Estimated by a model fitted to DFT

Fm-3m Na2Se(111) on Fm-3m SnF3(111) by estimated r²SCAN+rVV10 → interface separation energy 0.7 J/m²
hexagonal Ru(10-11)/ZrSi2-type HfGe2(021) interface by estimated r²SCAN+rVV10 → interface separation energy 3.5 J/m²
I4/mmm Mn3Ga(001) on P-3m1 Ta2C(0001) by estimated r²SCAN+rVV10 → interface separation energy 4.58 J/m²
anti-ThCr2Si2-type Gd2BiO2(001)/orthorhombic Sb2S3(101) interface by estimated r²SCAN+rVV10 (remark: this method failed a lab check: work of separation) → interface separation energy 2.27 J/m²
γ′-Cu3Al(100)/cubic LiZn(111) interface by estimated r²SCAN+rVV10 → interface separation energy 1.76 J/m²
tetragonal TaAs(001)/rhombohedral AlF3(10-14) interface by estimated r²SCAN+rVV10 (remark: this method failed a lab check: work of separation) → interface separation energy 0.36 J/m²
rhombohedral Ga2O3(01-12)/tetragonal Ba2ZrO4(110) interface by estimated r²SCAN+rVV10 → interface separation energy 1.68 J/m²
tetragonal Pd4S(110)/tetragonal MnIr(110) interface by estimated r²SCAN+rVV10 → interface separation energy 4.02 J/m²